Surrogate-model predictions

{"compound": "C", "space_group": "Fd-3m", "system": "Ti migration by the vacancy mechanism, diamond-cubic, on C's site, paired with a vacancy of C, charge -1", "method": "ML-estimated r2SCAN", "migration barrier [eV]": 8.08}
{"compound": "monoclinic ZrO2", "space_group": "P21/c", "system": "Hf-for-Zr substitution adjacent to an I-for-O substitution", "method": "ML-HSE06", "pair binding energy (positive = bound) for Hf_Zr^{0} + I_O^{+3} -> (Hf_Zr-I_O)^{+3} [eV]": 0.09}
{"compound": "TiO2", "space_group": "I41/amd", "system": "V_Ti-mediated Ca_Ti diffusion, anatase, q = -6", "method": "estimated r2SCAN", "migration barrier [eV]": 2.29}
{"compound": "Ru", "system": "V_Ru-mediated N_Ru diffusion", "method": "estimated r2SCAN", "migration barrier [eV]": 1.67}
{"compound": "zincblende BN", "system": "Br-for-N substitution adjacent to a Ti-for-B substitution", "method": "ML-predicted HSE06", "remark": "shallow levels aren't counted", "charge-state transition level (+3/+2) referenced to the VBM [eV]": 1.89}
{"compound": "CdTe", "system": "F interstitial adjacent to a F interstitial", "method": "surrogate HSE06", "pair binding energy (positive = bound) for F_i^{-1} + F_i^{+1} -> (F_i-F_i)^{0} [eV]": 0.72}
{"compound": "4H-SiC", "system": "Be-for-Si substitution adjacent to a Sc-for-C substitution", "method": "ML-predicted HSE06", "pair binding energy (positive = bound) for neutral pair from neutral constituents [eV]": 3.96}
{"compound": "2H-WSe2", "space_group": "P63/mmc", "system": "Ca on W's site next to interstitial F", "method": "ML-predicted HSE06", "pair binding energy (positive = bound) for neutral pair from neutral constituents [eV]": 1.08}
{"compound": "InP", "system": "C-for-P substitution adjacent to a Nb-for-In substitution", "method": "surrogate HSE06", "remark": "shallow levels aren't counted", "charge-state transition level (+1/0) referenced to the VBM [eV]": 1.12}
{"compound": "SiO2", "space_group": "P3221", "system": "migration of the N interstitial, α-quartz, q = 0", "method": "ML-estimated r2SCAN", "migration barrier [eV]": 1.35}
{"compound": "zincblende ZnS", "space_group": "F-43m", "system": "Hf-for-Zn substitution adjacent to a N interstitial", "method": "ML-predicted HSE06", "pair binding energy (positive = bound) for Hf_Zn^{+2} + N_i^{-1} -> (Hf_Zn-N_i)^{+1} [eV]": 1.7}
{"compound": "ZnO", "system": "Li-for-Zn substitution adjacent to a Re-for-Zn substitution", "method": "ML-estimated HSE06", "pair binding energy (positive = bound) for neutral pair from neutral constituents [eV]": 2.98}
{"compound": "wurtzite GaN", "space_group": "P63mc", "system": "interstitial Be next to interstitial Be", "method": "estimated HSE06", "pair binding energy (positive = bound) for Fermi level in the middle of the gap [eV]": -1.53}
{"compound": "baddeleyite-type HfO2", "system": "F-for-O substitution adjacent to a Li-for-Hf substitution", "method": "ML-HSE06", "remark": "shallow levels aren't counted", "charge-state transition level (+2/+1) referenced to the VBM [eV]": 0.28}
{"compound": "zincblende Si0.5Ge0.5", "system": "Ag-for-Ge substitution adjacent to a N interstitial, long-range-ordered alloy", "method": "surrogate HSE06", "pair binding energy (positive = bound) for Fermi level at the conduction band minimum [eV]": 0.3}
{"compound": "2H-MoS2", "system": "Ba-for-Mo substitution adjacent to a H interstitial", "method": "estimated HSE06", "remark": "shallow levels aren't counted", "charge-state transition level (0/-1) referenced to the VBM [eV]": 0.37}
{"compound": "beta-Ga2O3", "space_group": "C2/m", "system": "Zr-for-Ga substitution adjacent to a Co interstitial", "method": "estimated HSE06", "remark": "shallow levels aren't counted", "charge-state transition level (+3/+2) referenced to the VBM [eV]": 2.09}
{"compound": "AlN", "system": "Be interstitial adjacent to a Fe interstitial", "method": "ML-estimated HSE06", "pair binding energy (positive = bound) for neutral pair from neutral constituents [eV]": 0.63}
{"compound": "cubic Sc2O3", "system": "K-for-Sc substitution adjacent to a P-for-O substitution", "method": "surrogate HSE06", "pair binding energy (positive = bound) for K_Sc^{0} + P_O^{+5} -> (K_Sc-P_O)^{+5} [eV]": 4.09}
{"compound": "Si", "system": "migration of the In interstitial, q = 0", "method": "ML-predicted r2SCAN", "migration barrier [eV]": 1.31}
{"compound": "GaP", "space_group": "F-43m", "system": "O migration by the interstitial mechanism, zinc-blende, charge -2", "method": "estimated r2SCAN", "migration barrier [eV]": 1.78}
{"compound": "tetragonal rutile SnO2", "system": "Na-for-Sn substitution adjacent to a Cr interstitial", "method": "ML-HSE06", "pair binding energy (positive = bound) for neutral pair from neutral constituents [eV]": 7.22}
{"compound": "CaF2", "space_group": "Fm-3m", "system": "Zr on Ca's site next to interstitial K", "method": "ML-predicted HSE06", "remark": "shallow levels aren't counted", "charge-state transition level (+2/+1) referenced to the VBM [eV]": 7.14}
{"compound": "A-type La2O3", "system": "Fe-for-La substitution adjacent to a N-for-O substitution", "method": "ML-estimated HSE06", "remark": "shallow levels aren't counted", "charge-state transition level (-3/-4) referenced to the VBM [eV]": 5}